Surrogate-model predictions

| Compound | Functional | Remark | Work of separation [J/m²] |
|---|---|---|---|
| Cr (110)–MnP-type NiSi (210) interface | surrogate r²SCAN+rVV10 | this method has passed no lab check, and failed one on pairs that react | 3.7 |
| cubic Ir$_3$Ge$_7$ (100)/cubic Co$_2$MnGa (100) interface | surrogate r²SCAN+rVV10 | - | 3.3 |